Estimated by a model fitted to DFT

## B2 TbMg (110)/hexagonal Be (0001) stack
surrogate r2SCAN+rVV10 results
work of separation: 2.15 J/m²

## fcc Co (111)/C40 TaGe2 (0001) stack
surrogate r2SCAN+rVV10 results
work of separation: 3.78 J/m²

## cubic TiC (100)/tetragonal BiOF (001) stack
surrogate r2SCAN+rVV10 results
remark: this method failed a lab check: work of separation
work of separation: 0.69 J/m²

## β-Ba2TiO4 (010)/zircon-type TbVO4 (110) stack
surrogate r2SCAN+rVV10 results
work of separation: 1.07 J/m²

## rhombohedral HgIn (01-12)/cubic TiW (100) [bcc (100)] stack
surrogate r2SCAN+rVV10 results
work of separation: 2.56 J/m²

## I41md NbAs(101) on Pm-3m TmIn3(111)
surrogate r2SCAN+rVV10 results
work of separation: 2.02 J/m²

## cubic LaRh2 (100)/CsCl-type NdHg (100) stack
surrogate r2SCAN+rVV10 results
work of separation: 3.56 J/m²

## P-6m2 NbN(10-10) on Fm-3m LaTe(100)
surrogate r2SCAN+rVV10 results
work of separation: 1.98 J/m²

## antiperovskite Ti3AlN (110)/rock-salt MgO (100) stack
surrogate r2SCAN+rVV10 results
remark: this method failed a lab check: work of separation
work of separation: 1.96 J/m²

## CrB-type NiB (010)/hexagonal CrSb (0001) stack
surrogate r2SCAN+rVV10 results
work of separation: 3.28 J/m²

## Pd (111) in contact with MoO3 (100) (molybdite structure)
surrogate r2SCAN+rVV10 results
remark: this method failed a lab check: a work of adhesion's change between two substrates
work of separation: 0.89 J/m²

## cubic Nb3Sn (100)/cubic SrTiO3 (100) stack
surrogate r2SCAN+rVV10 results
remark: this method failed a lab check: work of separation
work of separation: 2.68 J/m²

## cubic Laves phase PrPt2 (100)/cubic ZrOS (100) stack
surrogate r2SCAN+rVV10 results
remark: this method failed a lab check: work of separation
work of separation: 3.09 J/m²

## Fd-3m Si(100) on C2/m Gd3BiO3(100)
surrogate r2SCAN+rVV10 results
work of separation: 1.83 J/m²

## Zr(0001) on MoO2(100) (tugarinovite structure)
surrogate r2SCAN+rVV10 results
remark: this method has passed no lab check, and failed one on pairs that react
work of separation: 3.74 J/m²

## monoclinic Sc2Si2O7 (010)/cubic Rb2TeCl6 (111) stack
surrogate r2SCAN+rVV10 results
work of separation: 0.64 J/m²